formula & symmetry & system & theory & remark & result \\
\hline
BaAgPdF6 & P1 & F migration by the interstitial mechanism, charge: -1, path: the easiest & ML-HSE06 on a learned potential's paths & - & E$_{mig}$ 0.36 eV \\
melt-quenched amorphous Ge$_{0.16}$Si$_{0.3}$Te$_{0.54}$ & - & - & ML-r2SCAN+rVV10 & a learned potential made the glass & Young's modulus E 22.6 GPa \\
NiAl (110) contact to 1L SnSe$_2$ & - & - & ML-r2SCAN+rVV10 & - & work of separation without relaxation 4.49 J m-2 \\
PtRhRu$_2$ & Pmma & - & ML-r²SCAN & - & plasma energy 7.24 eV \\
melt-quenched amorphous Ge$_{0.08}$Si$_{0.02}$As$_{0.34}$Te$_{0.56}$ & - & - & an ML model of a learned potential & - & mass density (ρ) 5.22 g/cm³ \\
NbKSeO$_6$ & Imma & - & ML-r²SCAN & - & shear modulus of elasticity 92 GPa \\
PtSc$_3$O & I4/mcm & - & ML-r²SCAN & - & estimated E$_g$ 0.00 eV \\
melt-quenched amorphous Ta$_{0.28}$Y$_{0.26}$Al$_{0.25}$Si$_{0.21}$O$_{1.89}$ & - & - & ML-r²SCAN & a learned potential made the glass & E$_{form}$ -3.22 eV atom⁻¹ \\